Estimates for ideal, clean interfaces

{"compound": "Au (001)/calcite-type MgCO3 (10−14)", "method": "ML-r2SCAN+rVV10", "remark": "this method failed a lab check: a work of adhesion's change between two substrates", "interfacial work of separation [J m-2]": 0.45}
{"compound": "rhombohedral KYS2 (0001) on a cubic CdF2 (111) substrate", "method": "ML-r2SCAN+rVV10", "interfacial work of separation [J m-2]": 0.35}
{"compound": "rhombohedral PdCoO2 (0001) on a hexagonal CuI (0001)B substrate", "method": "ML-r2SCAN+rVV10", "remark": "this method failed a lab check: work of separation", "interfacial work of separation [J m-2]": 2.02}
{"compound": "Pm-3m LiTl(110) on P42/mbc SeO2(100)", "method": "ML-r2SCAN+rVV10", "remark": "this method failed a lab check: work of separation", "interfacial work of separation [J m-2]": 1.07}
{"compound": "cubic Fe (111) on an orthorhombic Ba2ZnSb2 (110) substrate", "method": "ML-r2SCAN+rVV10", "remark": "this method failed a lab check: work of separation", "interfacial work of separation [J m-2]": 1.38}
{"compound": "hexagonal Ti3Al (10-10) on a cubic PbS (100) substrate", "method": "ML-r2SCAN+rVV10", "remark": "this method failed a lab check: work of separation", "interfacial work of separation [J m-2]": 2.69}
{"compound": "Fm-3m Cu(111) on P2/c ZnWO4(110)", "method": "ML-r2SCAN+rVV10", "remark": "this method failed a lab check: work of separation", "interfacial work of separation [J m-2]": 1.11}
{"compound": "hexagonal TiB2 (10-12) on a cubic Ir3Ge7 (110) substrate", "method": "ML-r2SCAN+rVV10", "interfacial work of separation [J m-2]": 3.44}